ML estimates for known or invented materials (not simulated directly).

## Y<sub>2</sub>TeSe<sub>2</sub> (space group R-3m, No. 166)
ML-DFT-r2SCAN results
bulk modulus −V(∂P/∂V): 34 GPa

## MgCoAl (space group Pnma, No. 62)
ML-DFT-r2SCAN results
bulk modulus −V(∂P/∂V): 82 GPa

## Y<sub>2</sub>V<sub>3</sub>Sn<sub>4</sub> (space group Pnma, No. 62)
ML-DFT-r2SCAN results
bulk modulus −V(∂P/∂V): 84 GPa

## Hf<sub>3</sub>C<sub>2</sub>Se (space group P6<sub>3</sub>/mmc, No. 194)
ML-DFT-r2SCAN results
bulk modulus −V(∂P/∂V): 189 GPa

## Cs<sub>3</sub>Eu<sub>3</sub>Bi<sub>3</sub>S<sub>10</sub> (space group C2/m, No. 12)
ML-DFT-r2SCAN results
bulk modulus −V(∂P/∂V): 35 GPa

## CaAu4Ga2 (space group Cmmm)
ML-DFT-r2SCAN results
bulk modulus −V(∂P/∂V): 89 GPa

## Y6Zn4Co3N4 (space group Pbam)
ML-DFT-r2SCAN results
bulk modulus −V(∂P/∂V): 114 GPa

## Ni<sub>4</sub>Ag<sub>4</sub>PtF<sub>3</sub> (space group Pmmm, No. 47)
ML-DFT-r2SCAN results
bulk modulus −V(∂P/∂V): 112 GPa

## YNbCo2Sb2 (space group Pmn21)
ML-DFT-r2SCAN results
bulk modulus −V(∂P/∂V): 128 GPa

## CaMgRh (space group Cmcm, No. 63)
ML-DFT-r2SCAN results
bulk modulus −V(∂P/∂V): 57 GPa

## Sr<sub>16</sub>Mg<sub>3</sub>In<sub>21</sub>Ga<sub>16</sub> (space group F222, No. 22)
ML-DFT-r2SCAN results
bulk modulus −V(∂P/∂V): 41 GPa

## ordered MgIn<sub>0.5</sub>Al<sub>0.5</sub>F<sub>4</sub> (space group C2/m, No. 12)
ML-DFT-r2SCAN results
bulk modulus −V(∂P/∂V): 45 GPa